ScRh3B in Pm-3m, (310) surface by ML-r²SCAN => electron work function 4.34 eV